amorphous S93Ti7 oxide by ML-HSE06 (remark: a learned potential made the glass) => predicted bandgap energy with band tails included 4.4 eV
trigonal Cu1 I1 O6 Sc1 in P-31c by ML-r2SCAN => valence-band hole effective mass 5 m0
Au(110)/Rb2TeCl6(111) interface by ML-r2SCAN+rVV10 with HSE06 band edges (remark: this method failed a lab check) => n-type SBH 0.7 eV
amorphous Si54Ti46 oxide by ML-r2SCAN with HSE06's shift (remark: a learned potential made the glass; this method failed a lab check) => predicted optical gap E_opt from Tauc extrapolation 4.6 eV
cubic O6 Sr2 U1 Zn1 in Fm-3m, Zn_i migration, ion charge: 2, path: the easiest by ML-HSE06 on a learned potential's paths => migration energy barrier 0.4 eV
rhombohedral Ca1 Cd1 O1 Se1 in R3m, Ca vacancy (VCa), Δμ at the growth limit of lowest defect ΔHf by ML-r2SCAN+rVV10 with HSE06 band edges (remark: further charges may be stable) => formation energy for EF in the middle of the band gap 2.0 eV
tetragonal Ba2 Cu3 Ge4 In1 in P-4m2 by ML-r2SCAN => free-carrier plasma frequency 4.1 eV
AuGa on top of ZnTe(110) by ML-r2SCAN with HSE06 band edges (remark: this method failed a lab check) => n-type SBH 1.2 eV
tetragonal Ge1 N8 Ni8 Y3 in P4/mmm by ML-r2SCAN => predicted band gap Eg 0.0 eV
orthorhombic Np2 Se5 U1 in Pnma by ML-HSE06 => predicted band gap Eg 1.1 eV
cubic O5 Si2 Tl2 in Fm-3m by ML-HSE06 => predicted band gap Eg 4.0 eV
RbPbNb3WO12 in Pmma by ML-HSE06 => predicted band gap Eg 2.9 eV
trigonal magnesium chloride (MgCl2) in P-3m1, (01-11)-oriented surface, from the bulk band edges by ML-HSE06 => ionisation energy 9.0 eV
monoclinic Al1 Nb1 O8 Sr4 in P2_1/c, Ni on the Sr site (NiSr) by ML-HSE06 (remark: further charges may be stable) => charge-state transition level (0/1+) referenced to the VBM 0.8 eV
rhombohedral Ca1 Mg1 O2 in R-3m by ML-r2SCANh (remark: without LO-TO splitting) => highest Γ-point phonon frequency 549 1/cm
amorphous As36Ge6Te58 by ML-r2SCAN+rVV10 (remark: a learned potential made the glass) => formation energy per atom 0.1 eV per atom